Estimated by a model fitted to DFT

[ML-estimated HSE06] B1 MgO, Ti-on-Mg substitution with an interstitial C atom as its nearest neighbour (remark: shallow levels aren't counted): transition level for +3/+2 relative to the VBM = 1.84 eV
[surrogate HSE06] monoclinic HfO2, Sc_Hf-Ni_i complex (remark: shallow levels aren't counted): +1/0 level relative to the VBM = 2.53 eV